Estimated by a model fitted to DFT

* Pm-3m LaMg(100) on Pm-3m YbIn(100): ML-predicted r²SCAN+rVV10 work per unit area to separate the interface into two free surfaces 2.13 J/m2